Estimates, from a fitted model

As a reference point, Na2FeO2Cl has an ML-estimated volume per atom of 16.0 Å³ per atom.
At ambient conditions the ML-estimated volume per atom of FePH9Si2 is 11.64 Å³.
<!-- Pd3Ru12Rh4 (P6_3/mmc) ML-estimated volume per atom V₀: 14.02 Å³ -->
At ambient conditions the ML-estimated volume per atom V₀ of GeCd7P4Cl6 is 24.3 Å³.